Estimated by a model fitted to DFT

We ran ML-r²SCAN on V_{C}-mediated In_{C} diffusion in 4H-SiC (P63mc) (1+ charge state) and found that its migration barrier is 5.74 eV.
We ran estimated HSE on the N-Be pair (N_{O}–Be_{i}) in m-HfO2 and found that its pairing energy (N_{O}^- + Be_{i}^0 → (N_{O}-Be_{i})^-, isolated defects minus complex) is 0.27 eV.